| compound | symmetry | theory | K0 [GPa] |
|---|---|---|---|
| Ba₂RhZn | No. 51 | ML-r2SCAN | 20.2 |
| Co₇NiB₂ | No. 123 | ML-r2SCAN | 222 |
| AuZr7C8 | Pbcm | ML-r2SCAN | 222 |
| AuCrTe₄ | No. 14 | ML-r2SCAN | 52 |
| Rb₂NdDySe₂S₂ | No. 6 | ML-r2SCAN+rVV10 | 43.3 |
| Ca₅SiNi₅GeAs₄ | No. 8 | ML-r2SCAN | 78 |
| PtMo4Fe3 | P4/mmm | ML-r2SCAN | 227 |
| Ca₃BPN₂ | No. 26 | ML-r2SCAN+rVV10 | 66 |